Surrogate-model predictions

Task: estimate the surrogate r2SCAN+rVV10 result for fluorite-type PtIn2(111)/bcc Cs(110).
Answer: work of separation per unit area 0.77 J m⁻²

Task: estimate the surrogate r2SCAN+rVV10 result for cubic CdSe(110)/tetragonal LaCuOSe(100).
Answer: work of separation per unit area 0.56 J m⁻²

Task: estimate the surrogate r2SCAN+rVV10 result for hexagonal Sc2O2S(0001)/rosiaite-type PbSb2O6(11-20).
Answer: work of separation per unit area 1.44 J m⁻²

Task: estimate the surrogate r2SCAN+rVV10 result for P42/mnm V8N(110) on I-42m Cu2CdGeTe4(110) (remark: this method failed a lab check: work of separation).
Answer: work of separation per unit area 2.93 J m⁻²

Q: What does surrogate r2SCAN+rVV10 give for fcc Pb(100)/tetragonal Ta2Si(101)?
A: The work of separation per unit area is 1.99 J m⁻².

Task: estimate the surrogate r2SCAN+rVV10 result for Fm-3m Tl2PtCl6(111) on R-3m TlErS2(0001).
Answer: work of separation per unit area 0.24 J m⁻²

Q: What does surrogate r2SCAN+rVV10 give for the Al(001)/ZnWO4(010) interface (remark: this method failed a lab check: a work of adhesion's change between two substrates)?
A: The interface separation energy is 1.08 J m⁻².

Task: estimate the surrogate r2SCAN+rVV10 result for cubic RuAl(100)/CsCl-type NdCd(110).
Answer: work of separation per unit area 4.15 J m⁻²